{"formula": "Ti4C2Se", "sg": "Cmcm", "xc": "ML-r2SCAN", "plasma frequency [eV]": 2.56}
{"formula": "tetragonal HgCdTe2(100) [zincblende (110)] contacted by hexagonal Zr(10-11)", "xc": "ML-r2SCAN+rVV10 with HSE06 band edges", "remark": "this method failed a lab check", "electron barrier [eV]": -0.46}
{"formula": "amorphous ZrO2-La2O3-HfO2 (molar ratio 54.1:17.6:28.2)", "xc": "ML-r2SCAN+rVV10", "remark": "a learned potential made the glass", "Young's modulus [GPa]": 117}
{"formula": "GaAs1−xSbx (x = 0.75)/In0.8125Ga0.1875As0.8125Sb0.1875 interface (substrate: InAs(001))", "xc": "ML-HSE06 with spin–orbit coupling", "remark": "this method failed a lab check", "hole barrier from the first layer into the second [eV]": 0.34}
{"formula": "amorphous Ga2O3-Al2O3-ZrO2-TiO2 (molar ratio 24.4:23.7:44.4:7.4)", "xc": "ML-r2SCAN+rVV10", "remark": "a learned potential made the glass", "formation energy [eV/atom]": -2.99}
{"formula": "Ba2Sr3Y2PtO10", "sg": "P-1", "xc": "ML-r2SCAN", "electron effective mass [electron masses]": 3.0}
{"formula": "In0.5625Al0.25Ga0.1875As/MgS1−xSex (x = 0.3125) interface (substrate: Ge(110))", "xc": "ML-HSE06 with spin–orbit coupling", "remark": "this method failed a lab check", "electron barrier from the first layer into the second [eV]": 0.60}
{"formula": "Nb3Sn (niobium-tin)", "sg": "P42/n, No. 86", "xc": "ML-r2SCAN", "predicted band gap [eV]": 0.00}
{"formula": "barium thulium gallium selenide (Ba2TmGaSe5)", "sg": "Cmc21, No. 36", "xc": "ML-r2SCAN+rVV10", "mean lattice thermal conductivity with one isotope of each element at 300 K by the Boltzmann equation in r2SCAN [W/(m K)]": 1.95}
{"formula": "Sr4Se3S", "sg": "Pm-3m, No. 221", "xc": "ML-r2SCAN+rVV10", "bulk modulus [GPa]": 48.2}
{"formula": "Ge5SeS4", "sg": "P21/c, No. 14", "case": "point defect F_{S}", "xc": "ML-HSE06", "remark": "further charges may be stable", "transition level above valence band (0/-1) [eV]": 1.11}
{"formula": "amorphous SiO2 with a largely disordered Zr3Cu overlayer", "xc": "ML-r2SCAN", "remark": "a learned potential made the glass", "unrelaxed work of separation [J/m²]": 3.21}
{"formula": "cubic SrTiO3(110)/cubic BeS(110)", "xc": "ML-r2SCAN+rVV10", "remark": "this method failed a lab check", "work of separation [J/m²]": 1.29}
{"formula": "NaSc2AsS2", "sg": "P63, No. 173", "xc": "ML-r2SCAN", "formation energy [eV per atom]": -1.80}
{"formula": "film of tetragonal BaTe3(100) on orthorhombic LiB3O5(100), lattice match 2", "xc": "ML-r2SCAN+rVV10 with HSE06 band edges", "valence offset (film less substrate) [eV]": 4.20}
{"formula": "strontium titanium oxide (Sr6TiO8)", "sg": "Fm-3m, No. 225", "case": "point defect Cl_{O}", "xc": "ML-r2SCAN with HSE06 band edges", "remark": "further charges may be stable", "transition level above valence band (+1/0) [eV]": 3.77}